# Approximate values from a learned model for real and hypothetical materials

compound  symmetry  case  theory  remark  result
In0.625Al0.25Ga0.125As/InP on In0.5Al0.5As(001)  -  -  ML-HSE06+SOC  this method failed a lab check  valence-band offset (first layer minus the second layer) 0.34 eV
Zn$_2$NiSr  R$\bar{3}$m  (01$\bar{1}$8) surface plane  ML-DFT (r2SCAN)  -  r²SCAN adsorption energy of OOH 1.70 eV
CsRb3Tl2HgBr8  P21/c  -  ML-r2SCAN+rVV10  -  shear elastic modulus 5.7 GPa
BaGe(PO4)2  C2/m  neutral P vacancy, P-rich  ML-DFT (r2SCAN)  -  energy of formation 12.88 eV
orthorhombic ZrPtGe (100) on a cubic RuSi (100) substrate  -  -  ML-r2SCAN+rVV10  this method failed a lab check  work of interfacial separation 4.20 J/m2
crystalline V3HfN4 on amorphous HfO2 with 7 O/nm² between them  -  -  ML-DFT (r2SCAN)  a learned potential made the glass  rigid work of separation 3.83 J/m2
SiGe (Ge fraction 0.25)–SiGe (Ge fraction 0.8125) heterointerface, strained to Si$_{0.5}$Ge$_{0.5}$ (001)  -  -  ML-HSE06+SOC  this method failed a lab check  valence-band offset (first layer minus the second layer) -0.48 eV
FeMnZrP$_2$  I$\bar{4}$m2  -  ML-DFT (r2SCAN)  -  B$_0$ 195 GPa
Ag$_3$Na$_3$As$_2$  C2  As-site vacancy ($\mathrm{V_{As}}$)  ML-hybrid DFT (HSE06)  further charges may be stable  (+/0) thermodynamic transition level above the valence band edge 0.87 eV
Zn$_2$PtHf  Cmcm  (2 2 1) surface plane  ML-DFT (r2SCAN)  -  r²SCAN adsorption energy of H$_2$O -0.95 eV
non-crystalline Al$_{0.78}$Mg$_{0.12}$Si$_{0.1}$O$_x$  -  -  an ML model of a learned potential  -  mass density 2.84 g/cm3
PbHfO3/BaSnO3 on PbTiO3(001)  -  -  an ML model of a dielectric-dependent hybrid+SOC  this method failed a lab check  valence-band offset (first layer minus the second layer) 1.50 eV
non-crystalline Si$_{0.47}$B$_{0.27}$Na$_{0.17}$Ge$_{0.09}$O$_x$  -  -  ML-r2SCAN with HSE06's shift  a learned potential made the glass; this method failed a lab check  estimated Tauc optical gap 6.14 eV
Zn$_{11}$K$_8$GeS$_{16}$  P1  -  ML-DFT (r2SCAN)  -  ΔE$_f$ -1.10 eV atom⁻¹
Hf$_3$Ni$_2$O$_8$  P4$_3$32  -  ML-r2SCAN0  -  total (electronic + ionic) dielectric constant 11.7
amorphous Co78Al22 oxide  -  -  ML-DFT (r2SCAN)  a learned potential made the glass  ε(0) 12.2
lithium aluminium chloride  P2$_1$/c  (1 0 0) surface plane, from the bulk band edges  ML-DFT (r2SCAN)  -  ionisation energy 8.41 eV
InGaAs (In fraction 0.1875)–AlAs heterointerface, strained to GaP (001)  -  -  ML-HSE06+SOC  this method failed a lab check  valence-band offset (first layer minus the second layer) 0.70 eV
FrSr2UO5  Immm  -  ML-hybrid DFT (HSE06)  -  estimated energy band gap 3.76 eV
Ca$_3$C$_2$N  Immm  -  ML-DFT (r2SCAN)  -  intrinsic resistivity at 300 K 51 micro-ohm cm
R-3m NaLuS2(10-14) on C2/m As2Te3(201)  -  -  ML-r2SCAN+rVV10 with HSE06 band edges  -  valence-band offset (film minus the substrate) -0.68 eV
WCaLaLiN$_4$  Pc  -  ML-DFT (r2SCAN)  -  total (electronic + ionic) dielectric constant 14.1
non-crystalline hafnium lanthanum zirconium oxynitride (Hf$_{0.55}$La$_{0.25}$Zr$_{0.2}$O$_{0.918}$N$_{0.638}$)  -  -  ML-r2SCAN with HSE06's shift  a learned potential made the glass; this method failed a lab check  estimated Tauc optical gap 3.30 eV
zinc tin diphosphide  P$\bar{4}$m2  -  ML-DFT (r2SCAN)  -  total (electronic + ionic) dielectric constant 12.9